Surrogate-model predictions

crystal, functional, work of separation [J/m²]
film of orthorhombic CaNb2O4(010) on antifluorite K2S(111), surrogate r2SCAN+rVV10, 1.02
film of monoclinic Nb2Se(001) on tetragonal Mo2B(101), surrogate r2SCAN+rVV10, 2.41